Machine-learning estimates for real and hypothetical materials (not calculations)

| Formula | Space group | Theory | Remark | Predicted E_gap [eV] |
|---|---|---|---|---|
| Cd4SiNi8Ge3Te8O8 | C2/m | ML-HSE | - | 0.2 |
| Sr3P14 | P21/c | ML-DD-r2SCANH with spin-orbit coupling | - | 2.8 |
| VZrO4F | Cc | ML-DD-r2SCANH with spin-orbit coupling | - | 5.4 |
| Mo2K2O7 | C2/m | ML-HSE | - | 5.3 |
| SbO5TeF | P21/c | ML-G0W0 with spin-orbit coupling | - | 3.7 |
| Cs4Au2BiAs | Amm2 | ML-HSE | - | 1.5 |
| Tl12Te12O41 | Imm2 | ML-HSE | - | 2.6 |
| RuCu3ZrI15 | P-42m | ML-HSE | - | 0.3 |
| Sr3Cs2Cl8 | C2/m | ML-GW (G0W0@r2SCAN) | - | 8.4 |
| KVO2(PO4)·H2O | P212121 | ML-HSE | - | 4.0 |
| Sn2SSe | Pca21 | ML-HSE | - | 1.2 |
| CaB2C2 | P-3m1 | ML-evGW0 | - | 1.1 |
| Mg2Si2C3 | I-4m2 | ML-GW (G0W0@r2SCAN) | - | 2.0 |
| La11BiAl20O48 | F222 | ML-HSE | - | 4.7 |
| RbInSrNb6Cl18 | R3 | ML-HSE | - | 1.7 |
| InNa3Rb2I6 | C2/m | ML-HSE | - | 3.5 |
| Mg3Ga2As4 | C2/c | ML-G0W0 with spin-orbit coupling | - | 1.3 |
| In3TlK4O8 | R-3m | ML-HSE | - | 2.9 |
| Ga2TlNaCl8 | R-3 | ML-HSE | - | 5.8 |
| ScTlFr2Cl6 | R-3 | ML-HSE | - | 4.6 |
| Mn2SmLi3O6 | C2 | ML-HSE | 4f levels left out | 3.1 |
| NaClO4 | Pnma | ML-HSE | - | 8.1 |
| Li4Tl2Cu3Te3S12 | Fddd | ML-HSE | - | 0.0 |
| Ta6Mg4O19 | I23 | ML-HSE | - | 4.3 |